Surrogate-model predictions

ML-HSE06 gives Al on Hf's site next to Se on O's site in monoclinic HfO2 (P21/c) a complex binding energy, Al_Hf(+1) + Se_O(+6) → Al_Hf–Se_O(+7) of 3.64 eV. surrogate HSE06 gives the P_N-Sn_Al pair in w-AlN an energy gain upon P_N(0) + Sn_Al(-1) → P_N–Sn_Al(-1) of 0.64 eV. estimated HSE06 predicts that gallium in place of one zinc atom paired with a copper atom at an interstitial site in wurtzite ZnO (P63mc) has a binding energy for E_F pinned at mid-gap of -0.53 eV. ML-estimated HSE06 predicts that K on Ga's site next to a vacancy of N in alpha-GaN has a complex binding energy for total charge +3 of 2.72 eV. estimated HSE06 predicts that As in place of one Si atom paired with a B_Si substitution in diamond cubic Si (Fd-3m) has a binding energy (positive if they attract) (As_Si(+1) + B_Si(-1) → As_Si–B_Si(0)) of 0.37 eV. surrogate HSE06 predicts that sodium in place of one cerium atom paired with an Y_Ce substitution in ceria (CeO2) has a binding energy for Na_Ce(-1) + Y_Ce(-1) → Na_Ce–Y_Ce(-2) of 0.43 eV. estimated HSE06 gives the Ga_P substitutional defect directly beside the Mn-on-In substitution in zinc-blende InP a neutral complex dissociation energy of 1.2 eV. surrogate HSE06 predicts that a nearest-neighbor pair of molybdenum at a gallium site and calcium in place of one gallium atom in zinc-blende GaAs (F-43m) has a binding energy with the Fermi level at the conduction band's bottom of -0.07 eV.